Estimated by a model fitted to DFT

Task: estimate the ML-estimated DFT-HSE06 result for the lutetium–beryllium complex (Lu_{Ge}–Be_{i}) in hexagonal germanium(IV) oxide.
Answer: binding energy (positive if they attract) (Fermi level at mid-gap) 2.23 eV

Q: What does ML-estimated DFT-HSE06 give for Fe_{i} diffusion in bixbyite diindium trioxide (4+ charge state)?
A: The migration barrier is 1.25 eV.